Estimates, from a fitted model

Columns: ML-estimated band gap energy [electron-volts]; ML-estimated enthalpy of formation [eV/atom]
LuN0.97O0.03 = 1.71, -2.03
Ge2Cl2O3 = 5.23, -1.59
CuAl0.9Ga0.1Cl4 = 4.14, -1.47
trigonal Cs3Bi0.09Sb1.91Cl9 (P-3m1, No. 164) = 2.91, -1.59
Li3SmBr6 = 4.98, -1.98
O2Si0.8Ta0.2 = 5.52, -3.09
Na3Er3Y2MgS10 = 3.29, -2.11
K1.6Cs0.4Hg3Se4 = 1.80, -0.67